amorphous (In2O3)0.418(ZnO)0.326(SiO2)0.255
functional: ML-r2SCAN+rVV10
remark: a learned potential made the glass
mean coordination of the cations: 5.02

Y2Rh2ZnAl (Ibam)
functional: ML-DFT-r2SCAN
mean imaginary part of the interband dielectric function from 800 to 2500 nm: 43.1